Surrogate-model predictions for materials that may not exist (not calculations):

## In0.5Ga0.5As/AlAs0.5Sb0.5 on In0.625Al0.375As(001)
ML-HSE06+SOC results
remark: this method failed a lab check
conduction band lineup (AlAs0.5Sb0.5 measured from In0.5Ga0.5As): 0.90 eV

## MgxZn1−xO (x = 0.25)/AlxGa1−xN (x = 0.9375) heterojunction, coherently strained to (10−10)-oriented GaN
ML-HSE06+SOC results
remark: this method failed a lab check
conduction band lineup (Al0.9375Ga0.0625N measured from Mg0.25Zn0.75O): 1.13 eV

## InAs0.5P0.3125Sb0.1875/Al0.6875Ga0.3125Sb on InP(001)
ML-HSE06+SOC results
remark: this method failed a lab check
conduction band lineup (Al0.6875Ga0.3125Sb measured from InAs0.5P0.3125Sb0.1875): 0.89 eV

## Al0.3125Ga0.6875As/Si0.9375Sn0.0625 on AlAs(001)
ML-HSE06+SOC results
remark: this method failed a lab check
conduction band lineup (Si0.9375Sn0.0625 measured from Al0.3125Ga0.6875As): -0.66 eV

## Ge1−xSnx (x = 0.0625)/Si heterojunction, coherently strained to (001)-oriented InP
ML-HSE06+SOC results
remark: this method failed a lab check
conduction band lineup (Si measured from Ge0.9375Sn0.0625): -0.36 eV

## In0.125Al0.6875Ga0.1875N/GaN heterojunction, coherently strained to (0001)-oriented Al0.1875Ga0.8125N
ML-HSE06+SOC results
remark: this method failed a lab check
conduction band lineup (GaN measured from In0.125Al0.6875Ga0.1875N): -0.39 eV

## CdTe/CdxMg1−xTe (x = 0.75) heterojunction, coherently strained to (001)-oriented ZnTe
ML-HSE06+SOC results
remark: this method failed a lab check
conduction band lineup (Cd0.75Mg0.25Te measured from CdTe): 0.22 eV

## Al0.125Ga0.875As/MgSe0.75Te0.25 on GaSb(001)
ML-HSE06+SOC results
remark: this method failed a lab check
conduction band lineup (MgSe0.75Te0.25 measured from Al0.125Ga0.875As): 1.00 eV